# Values estimated by a neural network for known or invented materials (not simulated directly)

| formula | symmetry | theory | elastic constant C66 [GPa] |
|---|---|---|---|
| Y2RhBaTc4 | Amm2 | ML-r²SCAN | 32 |